Within ML-r2SCAN with HSE06's shift, amorphous Si0.81Li0.19O1.72 (remark: a learned potential made the glass; this method failed a lab check) is found to have a predicted Tauc optical gap of 7.3 eV.

Within ML-r2SCAN with HSE06's shift, amorphous silicon germanium yttrium oxynitride (Ge/(Si+Ge+Y) = 0.23, Y/(Si+Ge+Y) = 0.04, N/(N+O) = 0.41) (remark: a learned potential made the glass; this method failed a lab check) is found to have a predicted Tauc optical gap of 4.5 eV.

amorphous Te77Ta23 oxide was studied in ML-r2SCAN with HSE06's shift (remark: a learned potential made the glass; this method failed a lab check), where its predicted Tauc optical gap equals 3.7 eV.

Within ML-r2SCAN with HSE06's shift, amorphous silicon aluminum oxynitride (Al/(Si+Al) = 0.41, N/(N+O) = 0.23) (remark: a learned potential made the glass; this method failed a lab check) is found to have a predicted Tauc optical gap of 5.7 eV.

Within ML-r2SCAN with HSE06's shift, amorphous Ti0.84Hf0.09Ta0.07O2.04 (remark: a learned potential made the glass; this method failed a lab check) is found to have a predicted Tauc optical gap of 4.1 eV.

amorphous Cr46Si31Hf23 oxide was studied in ML-r2SCAN with HSE06's shift (remark: a learned potential made the glass; this method failed a lab check), where its predicted Tauc optical gap equals 4.0 eV.

amorphous Sb0.51Se0.19Si0.15Te0.15 was studied in ML-r2SCAN with HSE06's shift (remark: a learned potential made the glass; this method failed a lab check), where its predicted Tauc optical gap equals 0.5 eV.

Within ML-r2SCAN with HSE06's shift, amorphous silicon boron oxynitride (B/(Si+B) = 0.48, N/(N+O) = 0.45) (remark: a learned potential made the glass; this method failed a lab check) is found to have a predicted Tauc optical gap of 5.1 eV.

amorphous Te0.33Ta0.29Ti0.28Si0.1O2.15 was studied in ML-r2SCAN with HSE06's shift (remark: a learned potential made the glass; this method failed a lab check), where its predicted Tauc optical gap equals 4.0 eV.

Within ML-r2SCAN with HSE06's shift, amorphous S0.86Bi0.14 (remark: a learned potential made the glass; this method failed a lab check) is found to have a predicted Tauc optical gap of 1.9 eV.

Within ML-r2SCAN with HSE06's shift, amorphous Zr0.57Mg0.32K0.11O1.51 (remark: a learned potential made the glass; this method failed a lab check) is found to have a predicted Tauc optical gap of 5.3 eV.

Within ML-r2SCAN with HSE06's shift, amorphous Zr0.75Ga0.25O1.88 (remark: a learned potential made the glass; this method failed a lab check) is found to have a predicted Tauc optical gap of 5.1 eV.

amorphous Ta0.52P0.37Zr0.11O2.45 was studied in ML-r2SCAN with HSE06's shift (remark: a learned potential made the glass; this method failed a lab check), where its predicted Tauc optical gap equals 4.9 eV.

amorphous hafnium strontium scandium yttrium oxynitride (Sr/(Hf+Sr+Sc+Y) = 0.24, Sc/(Hf+Sr+Sc+Y) = 0.16, Y/(Hf+Sr+Sc+Y) = 0.15, N/(N+O) = 0.37) was studied in ML-r2SCAN with HSE06's shift (remark: a learned potential made the glass; this method failed a lab check), where its predicted Tauc optical gap equals 3.4 eV.

Within ML-r2SCAN with HSE06's shift, amorphous Te0.51Ge0.21S0.15Sn0.13 (remark: a learned potential made the glass; this method failed a lab check) is found to have a predicted Tauc optical gap of 0.5 eV.

Within ML-r2SCAN with HSE06's shift, amorphous Se0.76Mg0.24 (remark: a learned potential made the glass; this method failed a lab check) is found to have a predicted Tauc optical gap of 1.8 eV.

Within ML-r2SCAN with HSE06's shift, amorphous Si90B5P5 oxynitride with 69% N (remark: a learned potential made the glass; this method failed a lab check) is found to have a predicted Tauc optical gap of 4.8 eV.

Within ML-r2SCAN with HSE06's shift, amorphous Ba0.84Zr0.16O1.16 (remark: a learned potential made the glass; this method failed a lab check) is found to have a predicted Tauc optical gap of 4.0 eV.

Within ML-r2SCAN with HSE06's shift, amorphous hafnium silicon oxynitride (Si/(Hf+Si) = 0.39, N/(N+O) = 0.22) (remark: a learned potential made the glass; this method failed a lab check) is found to have a predicted Tauc optical gap of 4.3 eV.

amorphous silicon magnesium oxynitride (Mg/(Si+Mg) = 0.18, N/(N+O) = 0.6) was studied in ML-r2SCAN with HSE06's shift (remark: a learned potential made the glass; this method failed a lab check), where its predicted Tauc optical gap equals 5.0 eV.

Within ML-r2SCAN with HSE06's shift, amorphous Te0.47Ge0.3Sn0.14Sb0.09 (remark: a learned potential made the glass; this method failed a lab check) is found to have a predicted Tauc optical gap of 0.3 eV.

Within ML-r2SCAN with HSE06's shift, amorphous Si46Ba42Zr12 oxide (remark: a learned potential made the glass; this method failed a lab check) is found to have a predicted Tauc optical gap of 5.7 eV.

amorphous Hf68Zr17Si8Co7 oxide was studied in ML-r2SCAN with HSE06's shift (remark: a learned potential made the glass; this method failed a lab check), where its predicted Tauc optical gap equals 4.9 eV.

Within ML-r2SCAN with HSE06's shift, amorphous silicon zinc oxynitride (Zn/(Si+Zn) = 0.25, N/(N+O) = 0.76) (remark: a learned potential made the glass; this method failed a lab check) is found to have a predicted Tauc optical gap of 4.1 eV.